Predictions of a model fitted to DFT for materials that may not exist

ML-r2SCAN meta-GGA run on Y2Zn2Pd3 in C2/m, monoclinic finished: E_form = -0.76 eV atom⁻¹
ML-r2SCAN+rVV10 run on NaPu2Cl6 in P-31m finished: E_form = -2.37 eV atom⁻¹
ML-r2SCAN meta-GGA run on BaSO3 in Pm, monoclinic finished: E_form = -2.35 eV atom⁻¹
ML-r2SCAN meta-GGA run on IrZn6Ni2 in P-62m, hexagonal finished: E_form = -0.14 eV atom⁻¹